# Values estimated by a neural network for possibly hypothetical materials (not calculations)

Formula, Symmetry, Method, Result
Gd2Se2S, "C2/m, #12", ML-r2SCAN+rVV10, effective mass (holes) 0.87 mₑ
ZnMnIn4O8, "Pc, #7", ML-r2SCAN+U, effective mass (holes) 7.9 mₑ
Tl2Mn3Sn(PO4)6, P1, ML-r2SCAN+U, effective mass (holes) 6.5 mₑ
ordered PtSe0.25S0.75, "I-42m, #121", ML-r2SCAN meta-GGA, effective mass (holes) 0.97 mₑ
NaH, "Pm-3m, #221", ML-r2SCAN meta-GGA, effective mass (holes) 0.68 mₑ
Ba2SrNpO6, "P21/c, #14", ML-r2SCAN meta-GGA, effective mass (holes) 20.4 mₑ
CdP, "Pbca, #61", ML-r2SCAN meta-GGA, effective mass (holes) 0.37 mₑ
Ba3Bi2MoO9, P1, ML-r2SCAN meta-GGA, effective mass (holes) 0.99 mₑ
C28H20Cl6Se4, "P-1, #2", ML-r2SCAN+rVV10, effective mass (holes) 3.8 mₑ
Gd3VO7, "Cc, #9", ML-r2SCAN meta-GGA, effective mass (holes) 3.6 mₑ
ordered Zr2Sn0.75Ge0.25Se6, "P1, #1", ML-r2SCAN+rVV10, effective mass (holes) 1.09 mₑ
Eu(HfO3)F, "C2, #5", ML-r2SCAN meta-GGA, effective mass (holes) 5.9 mₑ
AgMo(SO4)2, Pna21, ML-r2SCAN+U, effective mass (holes) 10.9 mₑ
Sr12WS3O24, R3m, ML-r2SCAN+U, effective mass (holes) 12.6 mₑ
C24H32N8O6S2, "P-1, #2", ML-r2SCAN+rVV10, effective mass (holes) 10.5 mₑ
La2PuBiH5Br5, "P-1, #2", ML-r2SCAN meta-GGA, effective mass (holes) 20.5 mₑ
AgCr(SO4)2, "C2/m, #12", ML-r2SCAN meta-GGA, effective mass (holes) 7.3 mₑ
Y2WS6O18, "P3c1, #158", ML-r2SCAN+rVV10, effective mass (holes) 14.1 mₑ
GdCu2InO4, "P-3m1, #164", ML-r2SCAN meta-GGA, effective mass (holes) 3.5 mₑ
Ga2SiTe, "I-42d, #122", "ML-HSE06 with spin-orbit coupling where it matters, averaged at 300 K, over all directions", avg. mh* at the HSE06 level 0.322 mₑ
C4H12MnO9, "Cc, #9", ML-r2SCAN+U+rVV10, effective mass (holes) 23.5 mₑ
Sc3AlSe2O4, "P-1, #2", ML-r2SCAN+U, effective mass (holes) 0.78 mₑ
BeAl2SiO6, "Pnma, #62", ML-r2SCAN+rVV10, effective mass (holes) 3.3 mₑ
Na3SbSe3, P213, ML-r2SCAN+rVV10, effective mass (holes) 4.4 mₑ